# Properties predicted by machine learning for known or invented materials (not simulated directly)

ML-r²SCAN gives a film of crystalline Zr3TaC4 on amorphous HfO2 (remark: a learned potential made the glass; this method failed a lab check) an effective work function of 4.14 eV.

ML-HSE06+SOC gives GaAs0.375Sb0.625/MgS0.9375Se0.0625 on InP(001) (remark: this method failed a lab check) a VBO (GaAs0.375Sb0.625 relative to MgS0.9375Se0.0625) of 2.54 eV.

ML-RPBE predicts that a Ti3ZnAl2(111) slab (space group #123) has a N adsorption energy (RPBE) of -2.24 eV.

ML-r²SCAN predicts that an ordered Y2Al3.5Ga3.5(010) slab (space group #65) has a work function φ of 4.13 eV.